Machine-learning estimates, not calculations

According to surrogate r2SCAN+rVV10, P63/mmc Zr(10-11) on I4/mcm CuAl2(211) has an ideal work of separation of 3.4 J/m².

At the surrogate r2SCAN+rVV10 level, I4mm PZT 50/50 (110) [perovskite (100)] on an I-42d magnesium germanium arsenide (100) substrate shows an ideal work of separation of 1.4 J/m².